Approximate values: calculated results with some random noise added.

The binding energy (positive if they attract) (Li_Mg(-1) + Li_Mg(-1) → Li_Mg–Li_Mg(-2)) that approximate r²SCAN assigns to a Li dopant on a Mg site adjacent to a Li dopant on a Mg site in MgO (Fm-3m) is -0.87 eV.
Based on approximate HSE06, the binding energy (positive if they attract) (Fermi level at the conduction band's bottom) for a Mg dopant on a Ga site adjacent to a Si dopant on a Ga site in monoclinic Ga2O3 is estimated at about 0.8 eV.
Note that the approximate HSE06 binding energy (positive if they attract) (Fermi level at mid-gap) for a substitutional As dopant adjacent to a substitutional Se dopant in diamond cubic Si is about 0.4 eV.
Modelling a C dopant on an O site adjacent to a La dopant on a Hf site in ordered Hf0.5Zr0.5O2 (Pc, ordered alloy phase) with approximate PBE0, one finds that the binding energy (positive if they attract) (C_O(-2) + La_Hf(-1) → C_O–La_Hf(-3)) is about -0.36 eV.
In approximate r²SCAN, the binding energy (positive if they attract) (La_Hf(+1) + Mg_Hf(+1) → La_Hf–Mg_Hf(+2)) associated with a La dopant on a Hf site adjacent to a Mg dopant on a Hf site in polar orthorhombic HfO2 (Pca21) (remark: the host may rearrange around La_Hf–Mg_Hf(+2); the host may rearrange around La_Hf(+1); the host may rearrange around Mg_Hf(+1)) is 0.72 eV.
